ML-r2SCAN+rVV10 predicts that ZrO$_2$-HfO$_2$-MgO glass (molar ratio 70:21:9) (remark: a learned potential made the glass) has a Young's modulus of 141 GPa.
an ML model of the study of adsorption in HSE06 (starting from r2SCAN's structures) predicts that the (0001) surface of BaMgO2 (P3121) has an adsorption energy E$_{ads}$ of H at the HSE06 level of -0.43 eV.
ML-r2SCAN+rVV10 and PBEsol+U gives MnAsSe$_3$ (R-3, rhombohedral) a static relative permittivity of 14.3.
ML-r2SCAN+rVV10 predicts that Y$_2$O$_3$-SiO$_2$-CaO glass (molar ratio 31.6:57.9:10.5) (remark: a learned potential made the glass) has a Young's modulus of 93 GPa.